A fitted model's guesses for possibly hypothetical materials (not simulated directly).

We ran ML-r2SCAN meta-GGA on the PdGe–AlAs(110) interface and found that its γ_int is 0.88 J/m².